ML-r2SCAN+U, with HSE06's ε∞ predicts that Ca$_7$BMo$_7$HO$_{30}$ (P6$_3$mc) has an ε(0) of 9.2.
ML-r2SCAN+U and PBEsol+U predicts that Mn$_{12}$Ti$_3$TaMg$_3$O$_{32}$ (P1) has an ε(0) of 16.9.
ML-r2SCANh gives Re$_2$TaMg$_2$LaO$_{13}$ (Pc) an ε(0) of 14.1.
ML-r²SCAN predicts that PbTi$_4$P$_6$O$_{24}$ (R$\bar{3}$) has an ε(0) of 18.9.
ML-r2SCAN and r2SCAN+rVV10 gives GeSnSe$_3$ (C2/m) an ε(0) of 15.4.
ML-r²SCAN gives In$_3$Al$_3$Te$_6$AsP (P2$_1$/m) an ε(0) of 11.1.
ML-r²SCAN gives WBi$_2$HoIO$_7$ (C2) an ε(0) of 33.9.
ML-r2SCAN+U and HSE06 gives Co$_2$TaPaCa$_4$O$_{12}$ (P2$_1$2$_1$2) an ε(0) of 22.5.
ML-HSE06 gives CaHo$_2$GeO$_6$ (Pca2$_1$) an ε(0) of 13.1.
ML-r2SCAN+rVV10 and HSE06 gives Al$_4$MnMgSe$_8$ (P$\bar{4}$) an ε(0) of 7.5.
ML-r2SCAN0 predicts that SmScO$_3$ (R$\bar{3}$c) has an ε(0) of 31.8.
ML-r2SCAN+rVV10 and HSE06 gives C$_{40}$H$_{24}$F$_4$N$_2$O$_8$Rh$_2$ (P$\bar{1}$) an ε(0) of 3.97.
ML-r2SCAN and r2SCAN+rVV10 gives TlInTeSe4 (I-4) an ε(0) of 27.4.
ML-r2SCAN and r2SCAN+rVV10 predicts that K3BiAs6Se12 (P-3) has an ε(0) of 12.7.
ML-HSEsol predicts that Sr$_2$SbCl (R$\bar{3}$m) has an ε(0) of 13.1.
ML-r²SCAN gives La2S3 (Pnma) an ε(0) of 18.9.
ML-r2SCAN+U and HSE06 predicts that Mn$_4$CsO$_8$ (C2/m) has an ε(0) of 10.0.
ML-r²SCAN predicts that AcNbO4 (Cmc21) has an ε(0) of 59.7.
ML-r²SCAN predicts that MnLi$_2$P$_2$O$_7$ (C2/c) has an ε(0) of 7.3.
ML-r2SCAN and PBEsol+U gives Cu$_7$BiO$_{12}$ (Im$\bar{3}$) an ε(0) of 66.
ML-r²SCAN gives AgLaSe$_2$ (R$\bar{3}$m) an ε(0) of 18.9.
ML-r2SCAN+U, with HSE06's ε∞ predicts that TaMgNdCaO$_6$ (P$\bar{1}$) has an ε(0) of 21.8.
ML-r²SCAN gives Li$_3$AsS$_6$O$_6$ (Pca2$_1$) an ε(0) of 5.84.
ML-r²SCAN gives Nb$_6$Ta$_2$Sr$_3$O$_{23}$ (F$\bar{4}$3m) an ε(0) of 74.